InGa3As4 [P-43m], point defect Mn_In, in the growth that favours it most; ML-r2SCAN+rVV10 with HSE06 band edges (remark: further charges may be stable); defect formation energy at mid-gap 0.51 eV